Approximate values from a learned model for known or invented materials (not first-principles results).

compound & symmetry & case & method & remark & result \\
\hline
BaIn5Nb & P4/mmm & - & ML-DFT (r2SCAN) & - & interband ε2 (0.75 eV) 44.8 \\
H14C9S2N9 & P-1 & - & ML-r2SCAN+rVV10 shifted to the HSE06 gap & - & onset of direct absorption at 10 per μm 3.55 eV \\
GdCoO3 & R-3c & at 300 K & ML-DFT (r2SCAN) & - & lattice thermal diffusivity 1.60 mm²/s \\
La10Mg5Si3Ag10P2 & P1 & - & ML-DFT (r2SCAN) & - & colour CIELAB (L*) 76.5 \\
Cu2ZnInSe4 & I-42m & - & ML-DFT (r2SCAN) & - & interband ε2 (0.75 eV) 5.6 \\
K2HoNb5O15 & Pbam & - & ML-hybrid DFT (HSE06) & 4f levels left out & estimated least direct gap 3.86 eV \\
LiNaHgI4 & I-4 & - & ML-r2SCAN+rVV10 shifted to the HSE06 gap & - & refractive index at 589 nm (along c) 2.11 \\
ZnFe2F6 & P42/mnm & - & ML-r2SCAN+U shifted to the HSE06 gap & - & refractive index at 589 nm (across c) 1.55 \\